Surrogate-model predictions

{"formula": "Al2O3", "sg": "C2/m", "case": "0 state of Si_O bound to a nearest-neighbour O vacancy, θ-phase", "xc": "ML-r2SCAN", "energy barrier for diffusion (excluding formation) [eV]": 3.32}
{"formula": "ZnO", "sg": "P63mc", "case": "interstitial Cr diffusion, wurtzite, charge +1", "xc": "ML-r2SCAN", "long-range migration barrier [eV]": 0.59}